Estimated by a model fitted to DFT

ordered Hf0.5Zr0.5O2 (Pc), interstitial Si diffusion, ordered ferroelectric, neutral charge state | surrogate r2SCAN | migration barrier 1.29 eV
zinc-blende InP (F-43m), Re on In's site next to interstitial F | ML-estimated HSE06 | association energy (Re_In[+1] + F_i[−1] -> (Re_In-F_i)[0], > 0 is attractive) 0.53 eV
alpha-Al2O3 (R-3c), Mn on Al's site next to interstitial F | ML-HSE06 (remark: shallow levels aren't counted) | donor ionization energy (+1/0) 6.58 eV
monoclinic hafnium oxide, Ba–La defect pair (BaHf–LaHf) | estimated HSE06 | association energy (Ba_Hf[−2] + La_Hf[−1] -> (Ba_Hf-La_Hf)[−3], > 0 is attractive) -0.08 eV
4H-SiC (P63mc), C on Si's site next to Se on Si's site | estimated HSE06 | association energy (C_Si[0] + Se_Si[+2] -> (C_Si-Se_Si)[+2], > 0 is attractive) 0.15 eV
monoclinic zirconia, Lu–Ta defect pair (LuZr–TaZr) | ML-predicted HSE06 | association energy (Fermi level at the host's own trapped hole's level, > 0 is attractive) -0.03 eV
zinc-blende SiGe (F-43m), interstitial Li next to interstitial Na, an ordered alloy | ML-estimated HSE06 (remark: shallow levels aren't counted) | (+2/0) defect level above the top of the valence band 0.92 eV
MgO (Fm-3m), Al on Mg's site next to La on Mg's site | ML-predicted HSE06 | association energy (Al_Mg[+1] + La_Mg[+1] + 2 e⁻ -> (Al_Mg-La_Mg)[0], > 0 is attractive) 0.16 eV
In2O3 (indium oxide) (Ia-3), interstitial W diffusion, bixbyite, 4+ charge state | ML-HSE06 | migration barrier 1.74 eV
C (carbon) (Fd-3m), Mo–Sn defect pair (MoC–SnC) | ML-HSE06 (remark: shallow levels aren't counted) | (+2/+1) defect level above the top of the valence band 2.03 eV
wurtzite gallium nitride (P63mc), C–Y defect pair (CN–YGa) | ML-predicted HSE06 (remark: shallow levels aren't counted) | (+3/0) defect level above the top of the valence band 0.31 eV
TiO2 (P42/mnm), Zr migration by the interstitial mechanism, rutile, charge +2 | ML-estimated HSE06 | migration barrier 1.66 eV
β-gallium oxide, Hf–K defect pair (Hf_Ga–K_i) | ML-predicted HSE06 | association energy (Hf_Ga[+1] + K_i[+1] -> (Hf_Ga-K_i)[+2], > 0 is attractive) -0.34 eV
silicon-I, B–Cl defect pair (B_Si–Cl_i) | ML-predicted HSE06 | association energy (Fermi energy at the conduction band edge, > 0 is attractive) 0.7 eV
B4 zinc oxide, Co–Zn defect pair (Co_i–Zn_i) | ML-predicted HSE06 | association energy (Co_i[+1] + Zn_i[+2] -> (Co_i-Zn_i)[+3], > 0 is attractive) -0.82 eV
LaAlO3 (lanthanum aluminate) (R-3c), interstitial H diffusion, rhombohedral, 1- charge state | ML-r2SCAN | migration barrier 1 eV
Sc2O3 (scandium oxide) (Ia-3), O-vacancy-assisted migration of O-site S, bixbyite, neutral charge state | ML-r2SCAN | migration barrier 3.07 eV
beta-silicon nitride (P63/m), Mg–Ta defect pair (MgSi–TaSi) | ML-HSE06 (remark: shallow levels aren't counted) | (−2/−3) defect level above the top of the valence band 5.59 eV
zircon-type hafnium silicate, Cd–Cl defect pair (CdSi–ClO) | ML-predicted HSE06 (remark: shallow levels aren't counted) | (−1/−3) defect level above the top of the valence band 6.8 eV
AlAs (aluminum arsenide) (F-43m), interstitial O diffusion, zinc-blende, neutral charge state | ML-predicted r2SCAN | migration barrier 2.13 eV